formula  symmetry  theory  room-temperature resistivity [μΩ-cm]
ErIr2Pt  P4/mmm  ML-PBEsol  13.1
SrMgNi2H6  Fm-3m  ML-PBEsol  4.7
Ca2AlTe3Ir2Pt7  P3m1  ML-r²SCAN  47
Ti6Be2BHf6  R-3m  ML-r²SCAN  152